# Learned estimates of DFT results for possibly hypothetical materials (not calculations)

Cs2Na3AuSe4 (C2/m); ML-r2SCAN+SOC; conduction-band spin-splitting constant α 0.000 eV Å
monoclinic TlZn(SO₄)Br (P2₁/c, no. 14); ML-r2SCAN+SOC; conduction-band spin-splitting constant α 0.000 eV Å
trigonal SrPa₂Se₆ (P3̄1m, no. 162); ML-r2SCAN+SOC; conduction-band spin-splitting constant α 0.000 eV Å
monoclinic LiPrO₂ (P2₁/c, no. 14); ML-r2SCAN+SOC; conduction-band spin-splitting constant α 0.000 eV Å
monoclinic BiTa(V₂O₇)₂ (P2₁/c, no. 14); ML-r2SCAN+SOC; conduction-band spin-splitting constant α 0.000 eV Å
monoclinic Ca₉Sb₂P₃N (P2₁, no. 4); ML-r2SCAN+SOC; conduction-band spin-splitting constant α 0.081 eV Å
monoclinic N₂₀H₁₄Te₂ (C2/c, no. 15); ML-r2SCAN+SOC; conduction-band spin-splitting constant α 0.000 eV Å
monoclinic Ra₃Al₂N₄ (C2/c, no. 15); ML-r2SCAN+SOC; conduction-band spin-splitting constant α 0.000 eV Å
rhombohedral Ra₂NI (R3̄m, no. 166); ML-r2SCAN+SOC; conduction-band spin-splitting constant α 0.000 eV Å
monoclinic Cs(H₂Se)(SeH) (C2/m, no. 12); ML-r2SCAN+SOC; conduction-band spin-splitting constant α 0.000 eV Å
triclinic BaLi₄Si₂Pb₂Se₄S₅ (P1̄, no. 2); ML-r2SCAN+SOC; conduction-band spin-splitting constant α 0.000 eV Å
Li3Ca2In3Te3Se9 (Cc); ML-r2SCAN+SOC; conduction-band spin-splitting constant α 0.196 eV Å
triclinic PtS₂Cl₆ (P1̄, no. 2); ML-r2SCAN+SOC; conduction-band spin-splitting constant α 0.000 eV Å
monoclinic KCeBrH₄ (C2/m, no. 12); ML-r2SCAN+SOC; conduction-band spin-splitting constant α 0.000 eV Å
cubic perovskite LiBaF₃; ML-r2SCAN+SOC; conduction-band spin-splitting constant α 0.000 eV Å
orthorhombic BaLa₂O₄ (Cmc2₁, no. 36); ML-r2SCAN+SOC; conduction-band spin-splitting constant α 0.068 eV Å